Machine-learning estimates, not calculations

ML-HSE06 predicts that Mn on Hf's site next to P on O's site in monoclinic HfO2 (P21/c) (remark: shallow levels aren't counted) has a transition level below conduction band (-3/-4) of 0.29 eV. estimated HSE06 gives a substitutional vanadium impurity adjacent to copper in an interstitial position in cubic diamond (carbon) (remark: shallow levels aren't counted) a trap depth Ec − Et (2+/+) of 4.35 eV. ML-predicted HSE06 gives the 1NN complex of a single Al atom replacing Y with the Be_Y substitutional defect in cubic Y2O3 (Ia-3) (remark: shallow levels aren't counted) a depth of the +1/0 level below the CBM of 4.31 eV. ML-predicted HSE06 gives the In-on-Al substitution with the P_O substitutional defect as its nearest neighbour in alpha-Al2O3 (remark: shallow levels aren't counted) a transition level below conduction band (+2/+1) of 6.05 eV.